Output of a DFT surrogate for materials that may not exist (not first-principles results)

With ML-r2SCAN+rVV10, we obtain for P213 CoSi(100) on Pa-3 MgSe2(100) (remark: this method failed a lab check) a work of separation (WoS) of 1.23 J/m2.
Calculations on the (100) surface of CaLa2ZnO5 in I4/mcm with ML-r2SCAN yield an ionisation energy of 4.66 eV.
With ML-r2SCAN with HSE06 band edges, we obtain for a Ni2In/Ge(001) Schottky contact (remark: this method failed a lab check) a Schottky barrier Φ_n of 0.57 eV.
With ML-r2SCAN with HSE06 band edges, we obtain for a V3Pd/Si(001) Schottky contact, with segregated F (remark: this method failed a lab check) a Schottky barrier Φ_n of 0.51 eV.
Calculations on NaCl(100) (Fm-3m) grown on Ca2V2O7(001) (P-1) with ML-r2SCAN+rVV10 with HSE06 band edges yield a band offset VBM(NaCl) − VBM(Ca2V2O7) of 0.00 eV.
With ML-r2SCAN with hybrid band edges, we obtain for a-Ta0.9B0.1O2.4 on Ge (remark: a learned potential made the glass; this method failed a lab check) a conduction band discontinuity (Ta0.9B0.1O2.4 minus Ge) of 1.60 eV.
With ML-r2SCAN, we obtain for a (1-10)-oriented surface of MgCu2(SeO4)2(OH)2 in P-1, #2 (from the bulk band edges) an ionisation energy of 7.70 eV.
With ML-r2SCAN, we obtain for Nb12Zn3Sn in Pmmm, #47 a shear modulus μ of 51 GPa.
With ML-r2SCAN, we obtain for a (10-10)-oriented surface of CaCo2 in P6_3/mmc, #194 a workfunction of 2.64 eV.
Calculations on Sr2OS in P4/nmm, #129 with ML-r2SCAN+rVV10 yield a hole mass of 1.37 m_0.
With ML-r2SCAN, we obtain for amorphous Ge87Ta10Mg3 oxide (remark: a learned potential made the glass) a formation energy E_f of -2.22 eV atom⁻¹.
With ML-r2SCAN, we obtain for Ac2MgSnO6 in R3, #146 a shear modulus μ of 70 GPa.
Calculations on Pd(110)/ML PtSe2 with ML-r2SCAN+rVV10 with HSE06 band edges (remark: this method failed a lab check) yield a Schottky barrier Φ_n of 1.10 eV.
With ML-r2SCAN+rVV10 with HSE06 band edges, we obtain for Au(111) in contact with Zr-terminated orthorhombic perovskite-type CaZrO3(010) a Schottky barrier Φ_n of 2.96 eV.
Calculations on the (110) surface of VO(PO4) in Ama2 (from the bulk band edges) with ML-HSE06 yield an ionisation energy of 10.04 eV.
Calculations on Nd3HoO6 in R-3, #148 with ML-r2SCAN yield a m_e* of 0.51 m_0.